ML-r2SCAN+rVV10 predicts that monoclinic Sc2GeSe2S2 in P2/m, #10 has an E_f of -1.52 eV atom⁻¹.